Surrogate-model predictions

2H-MoS2 (P63/mmc), interstitial K atom directly beside an interstitial Co atom; ML-estimated HSE06; binding energy (positive if they attract) (Co_i(0) + K_i(+1) + e⁻ → Co_i–K_i(0)): 0.02 eV
wurtzite GaN, extra, interstitial C atom next to interstitial N; ML-estimated HSE06; binding energy (positive if they attract) (C_i(0) + N_i(0) → C_i–N_i(0)): 2.25 eV